Chapter 3 focuses on the aluminum indium phosphide Al0.47In0.53P, with an ML-estimated bandgap of 2.34 electron-volts.
Chapter 3 focuses on the cesium sodium lanthanum iodide Cs2NaLaI6, with an ML-estimated bandgap of 3.64 electron-volts.
Chapter 3 focuses on RbGe2Br5, with an ML-estimated bandgap of 3.77 electron-volts.
Chapter 3 focuses on KAl0.94Y0.06SiO4, with an ML-estimated bandgap of 7.33 electron-volts.